Rough figures, taken from calculations and perturbed at random

crystal, symmetry, case, theory, remark, result
beta-Ga2O3, C2/m, Mg in place of one Ga atom next to Mg substituting for Ga, approximate HSE06, -, binding energy (positive if they attract) (Mg_Ga(-1) + Mg_Ga(0) → Mg_Ga–Mg_Ga(-1)) -0.26 eV
2H-MoS2, P63/mmc, F_S substitutional defect directly beside the Re-on-Mo substitution, approximate HSE06, the donor level of Re_Mo is probably too deep, association energy for F_S(-1) + Re_Mo(0) → F_S–Re_Mo(-1) 0.98 eV
HfZrO4, Pc, "complex of the Si-on-Hf substitution and Ga on the Hf sublattice at nearest-neighbour separation, an ordered alloy", approximate HSE06, -, neutral complex dissociation energy 1.11 eV
alpha-Al2O3, R-3c, complex of the H_i defect and substitutional F on the O site at nearest-neighbour separation, approximate HSE06, -, binding energy (positive if they attract) (F_O(-1) + H_i(-1) → F_O–H_i(-2)) 0.93 eV
"crystalline InGaZnO4, with Ga and Zn ordered in rows", -, Sn at a site normally held by In and a vacancy left by a missing Ga atom on neighbouring sites, approximate HSE06, the host may rearrange around Sn_In–v_Ga(+1); the host may rearrange around v_Ga(0); v_Ga can rearrange into a lower defect, complex binding energy for total charge +1 -0.13 eV
zinc-blende GaAs, -, In_Ga-V_Ga complex, approximate HSE06, In_Ga–v_Ga can rearrange into a lower defect; v_Ga can rearrange into a lower defect, binding energy (positive if they attract) (In_Ga(0) + v_Ga(-3) → In_Ga–v_Ga(-3)) 0.27 eV
MgO, Fm-3m, N on O's site next to N on O's site, approximate HSE06, -, binding energy in the neutral charge state 0.71 eV
HfO2, Pca21, O vacancy paired with the O vacancy, approximate HSE06, -, defect-pair binding energy for v_O(-2) + v_O(-2) → v_O–v_O(-4) 0.66 eV
4H-SiC, -, aluminum dopant on a silicon site next to a vanadium dopant on a silicon site, approximate HSE06, -, association energy (> 0 is attractive) for neutral pair from neutral constituents 1.61 eV
diamond-cubic Ge, Fd-3m, substitutional C on the Ge site as a nearest neighbour of the C-on-Ge substitution, approximate HSE06, -, stabilization energy of the pair in C_Ge(0) + C_Ge(0) + 3 e⁻ → C_Ge–C_Ge(-3) -0.63 eV
diamond cubic Si, -, B_Si substitutional defect as a nearest neighbour of a single Ge atom replacing Si, approximate HSE06, -, pair binding energy for a Fermi level at the conduction band's bottom -0.03 eV
diamond (C), -, first-neighbour pair formed by the C interstitial and N on the C sublattice, approximate HSE06, -, binding energy (positive if they attract) (N_C(0) + C_i(0) → N_C–C_i(0)) 5.81 eV